formula, symmetry, method, remark, result
film of Ta3W on a-Al2O3, -, ML-r2SCAN, a learned potential made the glass; this method failed a lab check, "Φ_m,eff 3.9 eV"
TiPd7Pb2, I4/mmm, ML-r2SCAN, -, electrical resistivity at 300 K 21 μΩ-cm